Approximate values from a learned model for materials that may not exist

Sc2CoIrGe4 (Amm2); ML-DFT (r2SCAN); cohesive energy with spin-orbit coupling 4.9 eV/atom
TiSn3Pt2O6 (R-3m); ML-r2SCAN+U; elastic constant (C13) 70 GPa